Properties predicted by machine learning for possibly hypothetical materials

Calculations on Ca2Mg12Ga7 (P-3) with ML-DFT-r2SCAN yield a Debye temperature θD of 345 K.